At the ML-r²SCAN level, tetragonal BaCuAl4Si2 [No. 123] shows a bulk modulus B_0 of 76 GPa.
At the ML-r²SCAN level, orthorhombic YCuAl [No. 62] shows a bulk modulus B_0 of 86 GPa.
At the ML-r²SCAN level, K4Rb2AlBF12 [C2/c] shows a bulk modulus B_0 of 31.7 GPa.
At the ML-r²SCAN+rVV10 level, tetragonal Ca2Mg2SiSn [No. 119] shows a bulk modulus B_0 of 46.0 GPa.
At the ML-r²SCAN level, orthorhombic Zr2U3Ga4 [No. 62] shows a bulk modulus B_0 of 88 GPa.
According to ML-r²SCAN, CuMg2 [Fm-3m] has a bulk modulus B_0 of 59 GPa.
At the ML-r²SCAN level, MgHfNi2 [P6/mmm] shows a bulk modulus B_0 of 124 GPa.
At the ML-r²SCAN+rVV10 level, triclinic GaVMoO7 [No. 2] shows a bulk modulus B_0 of 68 GPa.
At the ML-r²SCAN+rVV10 level, tetragonal HfGe2Se6 [No. 136] shows a bulk modulus B_0 of 38.4 GPa.
At the ML-r²SCAN level, monoclinic Cu6AuZn2 [No. 12] shows a bulk modulus B_0 of 149 GPa.
According to ML-r²SCAN+rVV10, monoclinic PbFeXeF8 [No. 10] has a bulk modulus B_0 of 28.3 GPa.
At the ML-r²SCAN level, trigonal Sc3Al6Cu9Ir5Ru [No. 156] shows a bulk modulus B_0 of 171 GPa.